Surrogate-model predictions

## P63/mmc InGaO3(11-20) on Pm-3m KMgH3(110)
ML-estimated r2SCAN+rVV10 results
ideal work of separation: 1.69 J m-2